Task: estimate the ML-r2SCAN+rVV10 with HSE06 band edges result for the Zr(0001)/TiO2(100) (rutile type) interface.
Answer: electron barrier 0.3 eV

Q: What does ML-r2SCAN+rVV10 give for P63/mmc Co(0001) on P212121 BaGeO3(001) (remark: this method failed a lab check)?
A: The work of separation is 0.8 J/m².

Q: What does ML-DFT (r2SCAN) give for the a-SiO2/a-HfO2 heterostructure with a ternary oxide interlayer of 50 cation% Ac and 50 cation% Y (remark: a learned potential made the glass; this method failed a lab check; the HfO2 is largely crystalline)?
A: The threshold shift is -0.52 V.

Task: estimate the ML-hybrid DFT (HSE06) result for zinc chromate(VI) (Cmcm).
Answer: electronic permittivity 4.1

Q: What does ML-r2SCAN+rVV10 with HSE06 band edges give for 1L-InSe on a graphite electrode (remark: this method failed a lab check)?
A: The electron barrier is 0.4 eV.

Q: What does ML-DFT (r2SCAN) give for ZrZn2K2S5 (Cmcm)?
A: The bulk modulus is 35 GPa.

Task: estimate the ML-DFT (r2SCAN) result for CaBiO5P (P21/c).
Answer: estimated band gap 4.3 eV

Task: estimate the ML-DFT (r2SCAN) result for Pu2Cu2O7 (C2/c) (remark: without LO-TO splitting).
Answer: top optical phonon 700 cm⁻¹

Task: estimate the ML-r2SCAN+rVV10 result for a-Si0.75La0.13B0.12O0.4N0.98 (remark: a learned potential made the glass).
Answer: density 3.4 g/cm³

Task: estimate the ML-DFT (r2SCAN) result for Al4MgAs4Te (P21).
Answer: electronic permittivity by r2SCAN 7.6

Q: What does ML-HSE06 on a learned potential's paths give for Na vacancy hopping in Na2CuBr4O12 (P21/c) (ion charge: 1, path: the easiest)?
A: The migration barrier is 0.7 eV.

Task: estimate the ML-DFT (r2SCAN) result for Zr4AgLaBa2O12 (P1) (temperature: 300).
Answer: mean lattice thermal conductivity with one isotope of each element at 300 K by the Boltzmann equation in r2SCAN 1.6 W/(m K)

Q: What does ML-r2SCAN+rVV10 give for Fddd TiSi2(010) on Fm-3m PbS(111) (remark: this method failed a lab check)?
A: The work of separation is 0.8 J/m².

Q: What does ML-r2SCAN+rVV10 give for a-B–H (75 at.% B and 25 at.% H, mass density 2.661 g cm⁻³) (remark: a learned potential made the glass)?
A: The Young's modulus is 468 GPa.

Q: What does ML-r2SCAN0 give for OCl2 (Aea2)?
A: The energy of formation is 0.0 eV per atom.

Task: estimate the ML-DFT (r2SCAN) result for ScPdB3 (P-3).
Answer: estimated band gap 0.0 eV